formula; symmetry; functional; result
Ag2Pd3S6U; Fmmm; ML-r2SCAN; estimated band gap 0.00 eV
BGe2NaSe10Sn2; Imm2; ML-r²SCAN+rVV10; shear modulus 12.0 GPa